Q: What does ML-HSE06 hybrid DFT give for N_O in Rb2WO4 (space group C2/m) (remark: further charges may be stable)?
A: The acceptor level (0/-1) above E_v is 3.1 eV.

Q: What does ML-r2SCAN meta-GGA give for Li in the Cu matrix (T = 850 K)?
A: The free energy of solute segregation to grain boundaries is -0.2 eV.

Q: What does ML-r2SCAN meta-GGA give for the (11-1) face of Yb4FeRu11B8 (space group C2/m)?
A: The E_surf is 2.3 J m-2.

Q: What does ML-HSE06 hybrid DFT give for SrSnLa2Te4 (space group P2/m)?
A: The estimated band gap is 0.1 eV.

Task: estimate the ML-r2SCAN with HSE06 band edges result for the Nb6C5–InAs(001) interface (remark: this method failed a lab check).
Answer: n-SBH -0.5 eV

Q: What does ML-r2SCAN+rVV10 give for BiBaO3 (space group C2/c)?
A: The K_0 is 109 GPa.

Q: What does an ML model of a learned potential give for amorphous As0.43Te0.27Ge0.14Sb0.11Si0.05?
A: The density (d) is 5.1 g cm⁻³.

Task: estimate the ML-r2SCAN with HSE06's shift result for amorphous Sb0.56Te0.23S0.21 (remark: a learned potential made the glass; this method failed a lab check).
Answer: estimated band gap energy by the Tauc method 0.5 eV

Task: estimate the ML-DD-RSH-CAM result for As on S's site in ScInS2 (space group P63/mmc) (remark: further charges may be stable).
Answer: donor level (+1/0) above E_v 0.0 eV

Task: estimate the ML-r2SCAN meta-GGA result for TiMnAl10Ni2 (space group I4mm).
Answer: estimated band gap 0.0 eV

Task: estimate the ML-DFT (PBEsol) result for Ta2Ti8Mo2C11 (space group I4/mmm).
Answer: shear elastic modulus 205 GPa

Task: estimate the ML model of a learned potential result for amorphous Se0.43Sb0.41As0.16.
Answer: density (d) 5.3 g cm⁻³

Task: estimate the ML-r2SCAN meta-GGA result for neutral V_Sc in Sc2Ti2SiGe (space group Pnma) (Sc-rich).
Answer: energy of formation 3.1 eV

Task: estimate the ML-r2SCAN+rVV10 result for Ir(001) on Mg-ended MgB2(0001) (aluminium diboride structure) (remark: this method failed a lab check).
Answer: work of interfacial separation per unit area 4.7 J m-2

Task: estimate the ML-r2SCAN with HSE06's shift result for amorphous Hf0.61La0.27Ge0.12O1.86 (remark: a learned potential made the glass; this method failed a lab check).
Answer: estimated band gap energy by the Tauc method 5.4 eV

Task: estimate the ML-r2SCAN+rVV10 result for Fm-3m MgO(100) on I4/mmm BaO2(001), fit 2 (remark: this method failed a lab check).
Answer: interface separation energy 0.5 J m-2